# Estimates from a network trained on simulations for possibly hypothetical materials

ML-r2SCAN meta-GGA gives SrEuO₂ (R3̄m, rhombohedral) a shear modulus of 62 GPa.